Estimated by a model fitted to DFT

{"compound": "4H-SiC", "system": "Zr_C with a neighbouring V_C in charge state +1", "method": "ML-estimated r2SCAN", "migration enthalpy [eV]": 5.56}
{"compound": "YF3", "space_group": "Pnma", "system": "copper migration by the interstitial mechanism, orthorhombic, charge +1", "method": "ML-estimated r2SCAN", "energy barrier for diffusion (excluding formation) [eV]": 1.13}
{"compound": "silicon", "system": "Zr atom at an interstitial site [0]", "method": "ML-predicted HSE06", "migration barrier [eV]": 2.19}
{"compound": "HfZrO4", "system": "mobile interstitial Si, q = +2, ordered ferroelectric", "method": "ML-estimated r2SCAN", "migration energy [eV]": 1.64}